Surrogate-model predictions

4H-SiC, Pd on Si's site next to interstitial F by ML-predicted HSE06 (remark: shallow levels aren't counted) -> 0/-1 charge-state transition energy above the VBM 1.4 eV
monoclinic ZrO2, nearest-neighbor pair of a N_O substitution and Be at a Zr site by ML-HSE06 -> binding energy (positive if they attract) (Be_Zr(-2) + N_O(+2) → Be_Zr–N_O(0)) 2.21 eV
corundum (Al2O3), chlorine replacing an oxygen atom paired with substitutional lithium on the aluminum sublattice by estimated HSE06 (remark: shallow levels aren't counted) -> 0/-1 ionization level above the VBM 1.36 eV
wurtzite AlN, K at an interstitial site with Mo substituting for Al as its nearest neighbour by surrogate HSE06 -> complex binding energy, Mo_Al(+3) + K_i(+1) → Mo_Al–K_i(+4) -1.35 eV
wurtzite GaN, Ge on Ga's site next to interstitial C by ML-predicted HSE06 (remark: shallow levels aren't counted) -> +1/0 level, VBM-referenced 2.32 eV
monoclinic HfO2, N_O-Te_O complex by estimated HSE06 (remark: shallow levels aren't counted) -> location of ε(+3/+1) above the valence band edge 1.92 eV